Estimates from a network trained on simulations for known or invented materials

ML-r²SCAN run on Cu2 Rh4 Ta1 V1 (Imm2) finished: interband contribution to ε_2 at 1.5 eV = 37.5
ML-r²SCAN+U+rVV10 run on Mg2 O4 Po1 (I41/a) finished: predicted direct gap E_g^dir = 2.77 eV